ML-r2SCAN+rVV10 with HSE06 band edges gives the Ir(001)/Ca-terminated CaTiO3(010) (orthorhombic perovskite structure) interface an n-type Schottky barrier height of 1.22 eV.
ML-r2SCAN+rVV10 with HSE06 band edges predicts that the Ta(110)/HfGeO4(001) (scheelite structure) interface has an n-type Schottky barrier height of 1.85 eV.
ML-r2SCAN+rVV10 with HSE06 band edges predicts that the CuAu(101)/SnO2(100) (rutile structure) interface has an n-type Schottky barrier height of -0.32 eV.
ML-r2SCAN+rVV10 with HSE06 band edges gives the Pt(111)/Y2Si2O7(110) (thortveitite structure) interface an n-type Schottky barrier height of 3.32 eV.
ML-r2SCAN+rVV10 with HSE06 band edges predicts that the TiAl(101)/MgWO4(010) (wolframite structure) interface has an n-type Schottky barrier height of 0.44 eV.
ML-r2SCAN+rVV10 with HSE06 band edges predicts that the Ru(0001)/GaN(10−10) (wurtzite structure) interface has an n-type Schottky barrier height of 1.47 eV.
ML-r2SCAN+rVV10 with HSE06 band edges gives the TiAl(101)/KTaO3(110) (cubic perovskite structure) interface an n-type Schottky barrier height of -0.46 eV.
ML-r2SCAN+rVV10 with HSE06 band edges predicts that the Ru(0001)/Si2N2O(010) (sinoite structure) interface has an n-type Schottky barrier height of 4.25 eV.
ML-r2SCAN+rVV10 with HSE06 band edges predicts that the Os(0001)/LiF(001) (rock salt structure) interface has an n-type Schottky barrier height of 6.63 eV.
ML-r2SCAN+rVV10 with HSE06 band edges predicts that the CoAl(110)/Ta3N5(110) (pseudobrookite structure) interface has an n-type Schottky barrier height of 0.39 eV.
ML-r2SCAN+rVV10 with HSE06 band edges predicts that Os(0001) on MgAl2O4(001) (spinel structure) has an n-type Schottky barrier height of 3.67 eV.
ML-r2SCAN+rVV10 with HSE06 band edges predicts that the Pt3Sn(111)/ZnO(10−10) (wurtzite structure) interface has an n-type Schottky barrier height of 0.49 eV.